Surrogate-model predictions (not simulated directly):

ML-r2SCAN+rVV10 gives the GaAg2BSe4(10-3) surface (P21) a surface energy γ of 0.40 J m⁻².
ML-r2SCAN gives lanthanum orthoantimonate (LaSbO4) (Cmc21) an E_form of -2.57 eV per atom.
ML-HSE06 gives BiYS3 (R3c) an optical dielectric constant of 7.85.
ML-r2SCAN with HSE06 band edges predicts that WB2/GaP(100) (remark: this method failed a lab check) has an n-type Schottky barrier of 1.06 eV.